formula & symmetry & case & functional & remark & result \\
\hline
BiCrCuMg & F-43m & - & ML-r2SCAN meta-GGA & - & ε2 at 633 nm 17.0 \\
VPt contact on AlN(0001) & - & - & ML-r2SCAN with HSE06 band edges & this method failed a lab check & p-type SBH 2.49 eV \\
Ca4TiO6 & R-3c & at 300 K & ML-r2SCAN meta-GGA & - & 100 × κC/(κP + κC) 22.6 \\
CuGa2LaO4 & P63/m & T = 300 K & ML-r2SCAN meta-GGA & - & 50% quantile of the κL-weighted phonon frequency distribution 45.5 cm^-1 \\